At the ML-r2SCAN with HSE06 band edges level, a germanium atom occupying a hydrogen lattice site in C₆H₇N₃ (space group #14) (remark: further charges may be stable) shows an acceptor ionization energy (-/0) of 2.4 eV.
At the ML-r2SCAN+rVV10 level, the aluminum(001)–molybdenum monocarbide (101̄1) interface (remark: this method failed a lab check) shows a work of separation W_sep of 3.3 J/m2.